Machine-learning estimates for known or invented materials (not calculations):

Q: What does ML-DFT-r2SCAN give for tetragonal Y2ZrRuN (P4/mmm)?
A: The ħω_p is 4.08 eV.